Estimates, from a fitted model

Columns: ML-estimated band-gap energy [electron-volts]; ML-estimated highest optical phonon frequency [cm⁻¹]
BiB3O5.4S0.6: 3.41 1500
FeAlZn0.95Mn0.05O4: 2.37 730
Na3O2Rb: 3.30 320
Cu6Ge6H12S24: 2.45 1700
SiS1.8Se0.2: 3.18 620
CsSbS1.88Se0.12O8: 4.07 1200
Zr0.3Hf0.7O2: 5.25 790
BaLu2O14P4: 7.02 1200
Sn0.1B0.9: 1.51 1100
Br13GeK3Sb2: 2.47 240
La0.1Bi0.9BrO: 2.69 490
BaMg2N2: 2.32 510
Ho2O5Rh: 0.99 720
As2BaNb2O11: 3.37 1000
Li0.5Zn0.5Ge1.47Ga0.53N3: 3.38 840
In0.9Ga1.1O3: 3.47 690